Estimated by a model fitted to DFT

compound	symmetry	case	method	result
As1 Ga1	-	Fe_i–Be_Ga center	ML-predicted HSE06	E_bind for Be_Ga^-1 + Fe_i^+1 -> (Be_Ga–Fe_i)^0 (positive if bound) 0.53 eV
3C-SiC	F-43m	V_C–Se_C center	ML-estimated HSE06	E_bind for neutral defects (positive if bound) 1.54 eV
bixbyite In2O3	-	Li_i–V_O center	surrogate HSE06	E_bind for V_O^+2 + Li_i^+1 -> (V_O–Li_i)^+3 (positive if bound) -0.63 eV
corundum (Al2O3)	-	Sb_Al–C_O center	estimated HSE06	E_bind for C_O^-1 + Sb_Al^+2 -> (C_O–Sb_Al)^+1 (positive if bound) 2.79 eV
Si	-	Fe_i–V_Si center	ML-HSE06	E_bind for V_Si^-1 + Fe_i^+1 -> (V_Si–Fe_i)^0 (positive if bound) 2.1 eV
Ga1 P1	-	Mn_i–In_Ga center	ML-predicted HSE06	E_bind for In_Ga^0 + Mn_i^+1 -> (In_Ga–Mn_i)^+1 (positive if bound) 0.13 eV
zinc-blende SiGe	-	Y_Si–B_Si center, ordered alloy structure	surrogate HSE06	E_bind for B_Si^-1 + Y_Si^+1 + h⁺ -> (B_Si–Y_Si)^+1 (positive if bound) 0.59 eV
baddeleyite-type HfO2	-	Cr_i–In_Hf center	ML-estimated HSE06	E_bind for In_Hf^-1 + Cr_i^+1 -> (In_Hf–Cr_i)^0 (positive if bound) 0.53 eV
Ga1 N1	-	Cu_i–Mn_Ga center	ML-HSE06	E_bind for Mn_Ga^-1 + Cu_i^+1 -> (Mn_Ga–Cu_i)^0 (positive if bound) 1.06 eV
O1 Zn1	-	N_i–C_O center	ML-HSE06	E_bind for C_O^+1 + N_i^+1 -> (C_O–N_i)^+2 (positive if bound) 3.07 eV
2H-MoS2	P63/mmc	Mg on Mo's site next to interstitial H	estimated HSE06	E_bind for Mg_Mo^-1 + H_i^+1 -> (Mg_Mo–H_i)^0 (positive if bound) 1.08 eV
MgO	Fm-3m	Mn on Mg's site next to N on O's site	surrogate HSE06	E_bind for Mn_Mg^0 + N_O^-1 -> (Mn_Mg–N_O)^-1 (positive if bound) 0.41 eV
wurtzite AlN	P63mc	Cd on Al's site next to Se on N's site	surrogate HSE06	E_bind for Cd_Al^+1 + Se_N^+3 -> (Cd_Al–Se_N)^+4 (positive if bound) 1.57 eV
CuAu-type InGaAs2	-	Zn_In–Na_Ga center, ordered alloy structure	ML-HSE06	E_bind for Na_Ga^0 + Zn_In^-1 -> (Na_Ga–Zn_In)^-1 (positive if bound) 0.25 eV
β-Ga2O3	C2/m	Sb_Ga–Al_Ga center	ML-predicted HSE06	E_bind for neutral defects (positive if bound) 0.04 eV
wurtzite BeO	-	Li_i–N_O center	ML-estimated HSE06	E_bind for N_O^+1 + Li_i^+1 -> (N_O–Li_i)^+2 (positive if bound) -0.75 eV